Surrogate-model predictions

rock-salt MgO, complex of Zr substituting for Mg and Li at an interstitial site at nearest-neighbour separation / ML-HSE06 / complex binding energy with E_F at mid-gap -0.87 eV
fluorite CaF2, vacancy-assisted Ge on Ca sites (with V_Ca) in charge state 0 / surrogate r2SCAN / energy barrier for diffusion (excluding formation) 1.98 eV